Surrogate-model predictions

VFeSb(110) deposited on InGaP2(100) [zincblende (110)] | ML-r2SCAN+rVV10 | work of separation (WoS) 2.7 J m-2
Ta(111) deposited on Sr2Ge(010) | ML-r2SCAN+rVV10 (remark: this method failed a lab check: work of separation) | work of separation (WoS) 2.4 J m-2
TiSi2(010) (Fddd) deposited on Pt(100) | ML-r2SCAN+rVV10 | work of separation (WoS) 4.8 J m-2
Cu3Au(111) deposited on ScPt(110) | ML-r2SCAN+rVV10 | work of separation (WoS) 2.9 J m-2
Fm-3m HoTe(100) on I4/mcm Mo5Ge3(100) | ML-r2SCAN+rVV10 | work of separation (WoS) 1.8 J m-2
TiAl3(001) deposited on V3B4(001) | ML-r2SCAN+rVV10 | work of separation (WoS) 4.1 J m-2
TiRu(110) deposited on BiAlO3(11-20) | ML-r2SCAN+rVV10 (remark: this method failed a lab check: work of separation) | work of separation (WoS) 3.7 J m-2
P-421m AgYTe2(001) on P-421m BaS3(001) | ML-r2SCAN+rVV10 | work of separation (WoS) 0.9 J m-2
Ti4O5(001) deposited on NaF(100) | ML-r2SCAN+rVV10 (remark: this method failed a lab check: work of separation) | work of separation (WoS) 0.9 J m-2
film of Hf(0001) on V-terminated V3Si(001) (A15 type) | ML-r2SCAN+rVV10 (remark: this method has passed no lab check, and failed one on pairs that react) | interfacial cleavage energy 3.9 J m-2
CuS(0001) deposited on Cr5B3(112) | ML-r2SCAN+rVV10 | work of separation (WoS) 4.1 J m-2
V(110) on Nb-ended Nb2AlC(0001) (211 MAX structure) | ML-r2SCAN+rVV10 (remark: this method has passed no lab check, and failed one on pairs that react) | interfacial cleavage energy 5.3 J m-2
HfB12(100) deposited on MgSiN2(010) | ML-r2SCAN+rVV10 (remark: this method failed a lab check: work of separation) | work of separation (WoS) 3.7 J m-2
P6/mmm BaAg5(0001) on I4/mcm Ta2Si(112) | ML-r2SCAN+rVV10 | work of separation (WoS) 2.5 J m-2
Pt(100) deposited on TiSi(001) | ML-r2SCAN+rVV10 | work of separation (WoS) 4.9 J m-2
Mg(0001) deposited on Ti6Ge5(010) | ML-r2SCAN+rVV10 | work of separation (WoS) 1.7 J m-2
Pnnm PtO2(010) on I-42d ZnSiAs2(110) | ML-r2SCAN+rVV10 | work of separation (WoS) 2.1 J m-2
Ti6O(0001) deposited on Li3As(10-10) | ML-r2SCAN+rVV10 (remark: this method failed a lab check: work of separation) | work of separation (WoS) 1.6 J m-2
Ni3Ge(100) deposited on Au(111) | ML-r2SCAN+rVV10 | work of separation (WoS) 3.7 J m-2
film of Cu(001) on TaN-terminated Ta2N(11−21) (ε-Fe2N type) | ML-r2SCAN+rVV10 (remark: this method has passed no lab check, and failed one on pairs that react) | interfacial cleavage energy 3.4 J m-2
Pd3S(110) deposited on NbC(100) | ML-r2SCAN+rVV10 | work of separation (WoS) 2.2 J m-2
Mo2C(101) deposited on Tl(0001) | ML-r2SCAN+rVV10 | work of separation (WoS) 2 J m-2
ScSi(001) deposited on Ta2N(10-10) | ML-r2SCAN+rVV10 | work of separation (WoS) 3.2 J m-2
TaAs2(20-1) deposited on Nb5Se4(110) | ML-r2SCAN+rVV10 | work of separation (WoS) 1.7 J m-2